Approximate values from a learned model for possibly hypothetical materials

With ML-r2SCAN, we obtain for amorphous Y66Sr25Sc9 oxynitride with 18% N (remark: a learned potential made the glass) a DC dielectric constant of 18.2.
Calculations on non-crystalline Al₀.₅₆La₀.₂Pb₀.₁₃Ti₀.₁₁O₁.₄₉ with ML-r2SCAN (remark: a learned potential made the glass) yield a DC dielectric constant of 15.0.
Calculations on amorphous Y44Ti42In14 oxide with ML-r2SCAN (remark: a learned potential made the glass) yield a DC dielectric constant of 21.9.
Calculations on amorphous Fe87Nb13 oxide with ML-r2SCAN (remark: a learned potential made the glass) yield a DC dielectric constant of 17.6.
Calculations on non-crystalline LaAlOx (La:Al = 91:9) with ML-r2SCAN (remark: a learned potential made the glass) yield a DC dielectric constant of 25.6.
With ML-r2SCAN, we obtain for amorphous Hf96Ta4 oxide (remark: a learned potential made the glass) a DC dielectric constant of 19.4.
Calculations on (Ta₂O₅)₀.₂₇(ZrO₂)₀.₅(TiO₂)₀.₁₈₄(Y₂O₃)₀.₀₄₆ glass with ML-r2SCAN (remark: a learned potential made the glass) yield a DC dielectric constant of 21.6.
Calculations on non-crystalline Nb₀.₅₇Al₀.₂₈In₀.₁₅O₂.₀₇ with ML-r2SCAN (remark: a learned potential made the glass) yield a DC dielectric constant of 16.8.
Calculations on non-crystalline aluminum silicon lanthanum oxynitride (Al₀.₇₂Si₀.₁₅La₀.₁₃O₁.₀₈₈N₀.₃₂₅) with ML-r2SCAN (remark: a learned potential made the glass) yield a DC dielectric constant of 11.0.
Calculations on amorphous Hf53S25Te22 with ML-r2SCAN (remark: a learned potential made the glass) yield a DC dielectric constant of 18.7.
With ML-r2SCAN, we obtain for amorphous Si54Sr46 oxynitride with 18% N (remark: a learned potential made the glass) a DC dielectric constant of 9.8.
With ML-r2SCAN, we obtain for amorphous Ti65Zn35 oxide (remark: a learned potential made the glass) a DC dielectric constant of 26.0.
With ML-r2SCAN, we obtain for amorphous Hf63Si37 oxynitride with 31% N (remark: a learned potential made the glass) a DC dielectric constant of 15.1.
With ML-r2SCAN, we obtain for non-crystalline Hf₀.₆₃Si₀.₃La₀.₀₇O₁.₉₆ (remark: a learned potential made the glass) a DC dielectric constant of 13.6.
With ML-r2SCAN, we obtain for non-crystalline S₀.₃₉Sb₀.₃In₀.₁₉Ga₀.₁₂ (remark: a learned potential made the glass) a DC dielectric constant of 27.7.
With ML-r2SCAN, we obtain for non-crystalline Hf₀.₅₇Zr₀.₂₇Lu₀.₁₆O₁.₉₂ (remark: a learned potential made the glass) a DC dielectric constant of 19.7.
With ML-r2SCAN, we obtain for amorphous In64Zn29W7 oxide (remark: a learned potential made the glass) a DC dielectric constant of 16.7.
With ML-r2SCAN, we obtain for non-crystalline Se₀.₆₄In₀.₂₈Sb₀.₀₈ (remark: a learned potential made the glass) a DC dielectric constant of 21.5.
Calculations on non-crystalline indium tin zinc oxide (Sn/(In+Sn+Zn) = 0.3, Zn/(In+Sn+Zn) = 0.2) with ML-r2SCAN (remark: a learned potential made the glass) yield a DC dielectric constant of 15.5.
Calculations on non-crystalline Ti₀.₈₃Nb₀.₁₇Ox with ML-r2SCAN (remark: a learned potential made the glass) yield a DC dielectric constant of 31.5.
Calculations on amorphous Zn48S41Mg11 oxide with ML-r2SCAN (remark: a learned potential made the glass) yield a DC dielectric constant of 8.2.
Calculations on non-crystalline S₀.₆₇Sb₀.₂₂Ge₀.₁₁ with ML-r2SCAN (remark: a learned potential made the glass) yield a DC dielectric constant of 12.1.
With ML-r2SCAN, we obtain for non-crystalline S₀.₄₉Ge₀.₃₆Se₀.₁₅ (remark: a learned potential made the glass) a DC dielectric constant of 7.7.
Calculations on non-crystalline Si₀.₄Hf₀.₃₃La₀.₂₇O₁.₈₆ with ML-r2SCAN (remark: a learned potential made the glass) yield a DC dielectric constant of 13.4.